Machine-learning estimates, not calculations

ML-predicted r²SCAN+rVV10 run on TaB(010)/TiNb3O6(10-11) (remark: this method failed a lab check: work of separation) finished: interface separation energy = 2.38 J/m²
ML-predicted r²SCAN+rVV10 run on InGaAs2(001) [zincblende (100)]/Nb2Se9(001) finished: interface separation energy = 0.65 J/m²
ML-predicted r²SCAN+rVV10 run on Re(0001) on Pt-terminated PtCoO2(0001) (remark: this method has passed no lab check, and failed one on pairs that react) finished: work of interfacial separation per unit area = 6.42 J/m²
ML-predicted r²SCAN+rVV10 run on LaGa2(0001)/AlSb(111)B (remark: this method failed a lab check: work of separation) finished: interface separation energy = 2.18 J/m²
ML-predicted r²SCAN+rVV10 run on ScGe2(021)/BaB2Se6(001) (remark: this method failed a lab check: work of separation) finished: interface separation energy = 0.44 J/m²
ML-predicted r²SCAN+rVV10 run on ScPd3(110)/CaTiO3(010) (remark: this method failed a lab check: work of separation) finished: interface separation energy = 1.83 J/m²
ML-predicted r²SCAN+rVV10 run on Pd(111)/BaPd(010) finished: interface separation energy = 2.2 J/m²
ML-predicted r²SCAN+rVV10 run on WC(10-10)/cubic GeTe(110) (remark: this method failed a lab check: work of separation) finished: interface separation energy = 1.33 J/m²